Formula, Space group, Functional, SOC-induced valence-band spin splitting [meV]
tetragonal Th3Po3H12C12S5O4, "P4/nmm, #129", ML-r2SCAN+SOC, 0.0
tetragonal KAt2, "I4/mmm, #139", ML-r2SCAN+SOC, 0.0